These calculated values have been blurred a little, so none is exact.

The approximate r2SCAN+rVV10 with HSE06 band edges data give the conduction band offset (MoTeS relative to WTeS) for a vertical MoTeS/WTeS heterostructure of monolayers as -0.17 eV.
The table lists the approximate r2SCAN+rVV10 with HSE06 band edges conduction band offset (LaOCl relative to PdS₂) for a vertical LaOCl/PdS₂ heterostructure of monolayers as 2.03 eV.
At the approximate r2SCAN+rVV10 with HSE06 band edges level, the conduction band offset (Mo₀.₂₅W₀.₇₅S₂ relative to PtSSe) for a vertical Mo₀.₂₅W₀.₇₅S₂/PtSSe heterostructure of monolayers is about 0.2 eV.
In this work, the conduction band offset (PtSeTe relative to WSi₂N₄) for PtSeTe on WSi2N4 at the approximate r2SCAN+rVV10 with HSE06 band edges level is about -0.8 eV.
The approximate r2SCAN+rVV10 with HSE06 band edges data give the conduction band offset (MgAl₂S₄ relative to WS₂) for a vertical MgAl₂S₄/WS₂ heterostructure of monolayers as 1.31 eV.
Next is a vertical WTeSe/PtSTe heterostructure of monolayers, where approximate r2SCAN+rVV10 with HSE06 band edges puts the conduction band offset (WTeSe relative to PtSTe) at -0.01 eV.
In approximate r2SCAN+rVV10 with HSE06 band edges, the conduction band offset (PbI₂ relative to TiNBr) associated with a vertical PbI₂/TiNBr heterostructure of monolayers is 0.9 eV.
Result for ZrNCl on GeSe (remark: unreliable, as it has next to no gap), approximate r2SCAN+rVV10 with HSE06 band edges level, conduction band offset (ZrNCl relative to GeSe): about -1.49 eV.
In approximate r2SCAN+rVV10 with HSE06 band edges, the conduction band offset (LaOBr relative to MoSi₂N₄) associated with a vertical LaOBr/MoSi₂N₄ heterostructure of monolayers is 1.2 eV.
Using approximate r2SCAN+rVV10 with HSE06 band edges, we find that the conduction band offset (ZrSe₂ relative to PtSeTe) for a vertical ZrSe₂/PtSeTe heterostructure of monolayers (remark: unreliable, as it has next to no gap) is -0.9 eV.
Method: approximate r2SCAN+rVV10 with HSE06 band edges; property: conduction band offset (Bi₂Se₃ relative to PbI₂); structure: a vertical Bi₂Se₃/PbI₂ heterostructure of monolayers; value: about -0.87 eV.
Applied to a vertical HfS₃/SnS₂ heterostructure of monolayers, approximate r2SCAN+rVV10 with HSE06 band edges gives the conduction band offset (HfS₃ relative to SnS₂) as about 0.46 eV.
